Estimates for ideal, clean interfaces

Al(111) on top of TaSi2(0001) by surrogate r2SCAN+rVV10 (remark: this method has passed no lab check, and failed one on pairs that react) -> interfacial cleavage energy 2.94 J m-2
P63mc CdSe(0001)A on Fm-3m K2O(111) by surrogate r2SCAN+rVV10 -> work of separation (WoS) 0.88 J m-2
P63mc Ru7B3(10-10) on Pbcn V2C(010) by surrogate r2SCAN+rVV10 -> work of separation (WoS) 5.09 J m-2
P63/mcm Sc5Si3(10-10) on P4/mmm MnPd(110) by surrogate r2SCAN+rVV10 -> work of separation (WoS) 3.09 J m-2
F-43m CdSe(111)A on P63/mmc WS2(0001) by surrogate r2SCAN+rVV10 -> work of separation (WoS) 0.27 J m-2
I-42d CuBSe2(101) on P42/nmc HfO2(101) by surrogate r2SCAN+rVV10 -> work of separation (WoS) 0.73 J m-2
P63/mmc Os(0001) on P63mc CdS(0001)A by surrogate r2SCAN+rVV10 (remark: this method failed a lab check: work of separation) -> work of separation (WoS) 2.1 J m-2
P4/nmm SrHCl(001) on R-3m LiCoO2(10-14) by surrogate r2SCAN+rVV10 -> work of separation (WoS) 0.36 J m-2
Fm-3m PtSn2(111) on I41/a SrMoO4(001) by surrogate r2SCAN+rVV10 (remark: this method failed a lab check: work of separation) -> work of separation (WoS) 0.4 J m-2
Fm-3m Ir2P(100) on I4/mcm Cr5B3(001) by surrogate r2SCAN+rVV10 -> work of separation (WoS) 6.76 J m-2
Pbam Ca2SnO4(101) on R3m BaTiO3(11-20) by surrogate r2SCAN+rVV10 -> work of separation (WoS) 1.09 J m-2
Pm-3m YbHg(111) on I4/mmm Y2BiO2(103) by surrogate r2SCAN+rVV10 -> work of separation (WoS) 1.36 J m-2
R-3m RbHoSe2(0001) on R3m InSe(0001) by surrogate r2SCAN+rVV10 -> work of separation (WoS) 0.26 J m-2
Fm-3m Li2Te(111) on R-3m Ba3Nb2O8(01-12) by surrogate r2SCAN+rVV10 -> work of separation (WoS) 0.7 J m-2
P4/mmm TaRu(101) on F-43m Li2AgSb(100) by surrogate r2SCAN+rVV10 (remark: this method failed a lab check: work of separation) -> work of separation (WoS) 2.14 J m-2
P6322 Ni3N(0001) on R-3m TlErS2(0001) by surrogate r2SCAN+rVV10 (remark: this method failed a lab check: work of separation) -> work of separation (WoS) 0.92 J m-2